Machine-learning estimates for real and hypothetical materials

CaHf2MgSe6 in P21/c
functional: ML-r2SCAN+rVV10
remark: without LO-TO splitting
highest zone-center phonon frequency: 274 cm-1